{"compound": "Ti3Sn2BI", "space_group": "I4/mmm", "method": "ML-r²SCAN", "bulk modulus [GPa]": 53}
{"compound": "Mg5Bi6Sb4Pb10", "space_group": "C2/m", "method": "ML-r²SCAN", "bulk modulus [GPa]": 38}